| formula | space group | theory | K0 [GPa] |
|---|---|---|---|
| Fe4ZnAl3 | Im-3m | ML-r²SCAN | 127 |